Estimates, from a fitted model

Datasheet — ZnCo
ML-estimated Young modulus ........ 160 gigapascals

Datasheet — Ag2CsSb
ML-estimated electron affinity χ ........ 2.1 eV

Datasheet — europium hafnate (Eu2Hf2O7)
ML-estimated band gap energy ........ 2.9 electronvolts

Datasheet — NbAsNi2
ML-estimated room-temperature resistivity ........ 7.0 μΩ cm

Datasheet — F2
ML-estimated elastic stiffness c_12 ........ 3.03 GPa

Datasheet — BiNiHf
ML-estimated total thermal conductivity ........ 23.6 W/m·K

Datasheet — Bi4NaCs4S6Cl5
ML-estimated atomic volume ........ 31.7 Å³

Datasheet — NbCsAs2O8
ML-estimated refractive index ........ 1.82

Datasheet — Mn2.15Pd0.08Pt4.92Ge2
ML-estimated indentation hardness ........ 3.7 GPa

Datasheet — WK3SO4 (#129)
ML-estimated lattice parameter a ........ 0.589 nm

Datasheet — AgH4Co2F2N3
ML-estimated atomic volume ........ 10.52 Å³

Datasheet — ScVO0.8Se3.2
ML-estimated band gap energy ........ 0.07 electronvolts